Estimates, from a fitted model

# ML-estimated elastic modulus [gigapascals]; ML-estimated room-temperature thermal conductivity [W/mK]; ML-estimated volume per atom [Å³]; ML-estimated Debye temperature [K]; ML-estimated bulk modulus [gigapascals]
Ga2Co2.95Si3Rh0.05O12 224, 3.90, 9.80, 647, 182
Al2Si2O7 234, 9.7, 10.62, 805, 163
FeEu3O6 154, 3.88, 13.76, 381, 148
Cu10Mo2Nd 139, 15.9, 13.75, 301, 136
Be3Pt 182, 44.0, 9.73, 433, 177
Lu6O9Sb2Se3Si3 119, 2.13, 16.33, 295, 98
Cu0.08Al20.22V2 124, 19.0, 16.57, 439, 89
H12BrNb4N [P4/nmm] 73, 5.9, 9.57, 352, 54
HfMn0.2Al1.8 191, 12.9, 17.28, 377, 127
Er5Si3 137, 2.99, 23.2, 304, 79
Pt2HgNbBe12 252, 18.0, 10.23, 507, 164
CdTi2O5 175, 3.65, 12.04, 495, 160
AsAu5 [R32] 53, 26.9, 17.58, 133, 120
Mn0.56Co0.44NiGe 161, 11.3, 12.70, 350, 141
AlGeNb6C4 307, 14.6, 13.24, 527, 207
CuTaZrS4 88, 1.83, 19.07, 278, 92
Si0.096Ge0.8379O0.0441Sn0.022 98, 3.97, 22.2, 329, 72
NdRh3N0.86C0.14 179, 14.9, 14.39, 309, 192
Cr2DyTbC3 186, 8.0, 13.39, 411, 152
LuTiTaVHfC5 393, 13.8, 11.55, 535, 231
Sn7Ni3Sr 99, 18.1, 21.3, 251, 80
Pt0.79Rh0.21 203, 53, 14.77, 261, 264
ordered SnTe0.25S0.75 44.5, 0.75, 26.7, 202, 35.8
Hf0.66Zr0.34B2 535, 106, 9.95, 761, 247